A fitted model's guesses for possibly hypothetical materials

a-La0.43Si0.34Ba0.23Ox
functional: ML-r²SCAN
remark: a learned potential made the glass
static relative permittivity ε_r: 15.6

amorphous titanium scandium oxynitride (Ti0.85Sc0.15O0.943N0.655)
functional: ML-r²SCAN
remark: a learned potential made the glass
static relative permittivity ε_r: 34.5

a-Nb0.65Te0.27Hf0.08Ox
functional: ML-r²SCAN
remark: a learned potential made the glass
static relative permittivity ε_r: 23.7

amorphous Nb60Al40 oxide
functional: ML-r²SCAN
remark: a learned potential made the glass
static relative permittivity ε_r: 15.5